Estimates, from a fitted model

# ML-estimated Vickers hardness H_V [gigapascals]; ML-estimated thermal conductivity κ [W/m·K]; ML-estimated formation enthalpy [eV/atom]; ML-estimated mean atomic volume [Å³]
Ti2B is 15 37 -0.57 12.79
Au1 O1 Ru1 is 4.5 22 -0.29 13.41
Ti0.86W0.14C is 32 30 -0.9 10.35
In2 S5 is 2.0 1.4 -0.51 23.5
Ba2ZrIrRh6O15 is 9 3.0 -1.7 12.32
Ta0.9Mn0.1 is 5.1 23 -0.03 17.55
Lu1.6Yb0.4O3 (Ia-3) is 12 6.4 -3.9 13.98
Ge1 Hf2 Si1 is 9 17 -0.8 17.56
Ti0.8036Hf0.0164Ta0.1Al1.08 is 4.6 24 -0.40 16.34
C5 Hf1 Nb1 P1 Ta1 Ti1 is 25 13 -0.79 11.23
Eu1 Gd1 K1 S3 is 1.9 1.8 -2.2 26.7
Pd1 Ta1 is 3.8 38 -0.34 16.09
Bi2 Pb2 S3 Se2 is 0.64 0.72 -0.42 26.9
Mn2.15Ir5B1.85Si0.15 is 7.0 10 -0.36 12.42
Dy2 I8 Pd1 is 1.1 0.61 -1.2 39.7
Hf1 P1 is 9 23 -1.4 17.66
Bi1.0125PtSb0.57Sn0.3375 is 4.9 5.1 -0.40 24.0
O6 Si1 Sn1 Zn2 is 7.8 3.9 -2.2 11.14
Os0.85Au0.15 is 4.8 53 0.15 14.50
Ba3 Mg1 O9 V2 is 7.0 2.4 -3.1 14.41
Y0.86Mn1.29Ir5B2 is 10 8.0 -0.51 13.50
Ge0.2Sn0.8Se is 0.9 0.8 -0.41 26.1
Nb3Au0.81Pt0.19 is 6.6 9 -0.16 17.58
B1 Fe1 Mn1 is 13 21 -0.31 9.34